{"compound": "monoclinic C20H16S2", "space_group": "Pm", "method": "ML-r2SCAN + spin-orbit coupling", "spin splitting of the conduction band [meV]": 0.0}
{"compound": "C10H18F2O7Sn", "space_group": "P-1", "method": "ML-r2SCAN + spin-orbit coupling", "spin splitting of the conduction band [meV]": 0.0}